Estimated by a model fitted to DFT

Task: estimate the ML-estimated r2SCAN+rVV10 result for cubic AuZn (111)/rhombohedral Al4C3 (0001) (remark: this method failed a lab check: work of separation).
Answer: work of separation 1.3 J/m²

Task: estimate the ML-estimated r2SCAN+rVV10 result for cubic PtAl (100)/cubic Ir (110).
Answer: work of separation 3.89 J/m²